ML-r²SCAN+rVV10 gives cubic Laves phase ScNi2(100) grown on cubic C(110) (remark: this method failed a lab check) a separation work of 4.6 J m-2. ML-r²SCAN+rVV10 gives MnTc2O8 (C2/m) a me* of 2.1 m₀. an ML model of a learned potential gives amorphous Te0.81Y0.19O1.659N0.164 a mass density (ρ) of 4.7 g/cm³. ML-r2SCAN gives V4Ni3GeTe12 (P3) an E_form of -0.3 eV atom⁻¹. ML-r²SCAN+rVV10 gives Rb2MgZnP2 (Pm) a mh* of 0.7 m₀. ML-r2SCAN gives Y2FeGa8 (P4/mmm) a resistivity ρ at 300 K of 31 μΩ-cm. ML-r²SCAN+rVV10 with HSE06 band edges gives the VN(100)/single-layer PtSe2 contact (remark: this method failed a lab check) a ΦBn of 0.5 eV. ML-r²SCAN and HSE06 predicts that Ga2HfO5 (C2/c) has an electronic dielectric constant of 3.8. ML-r2SCAN predicts that the ZnSe(001)/VB interface has an interface energy of 2.2 J m-2. ML-r2SCAN predicts that Ga2OCl4 (P21/c) has a bulk modulus of 10 GPa. ML-r2SCAN predicts that amorphous (In2O3)0.307(WO3)0.549(ZnO)0.144 (remark: a learned potential made the glass) has a static k value of 13. ML-HSE06 + spin-orbit coupling predicts that In0.5625Al0.1875Ga0.25As/In0.625Al0.375As on GaAs(001) (remark: this method failed a lab check) has a valence band offset Ev(In0.5625Al0.1875Ga0.25As) − Ev(In0.625Al0.375As) of 0.1 eV.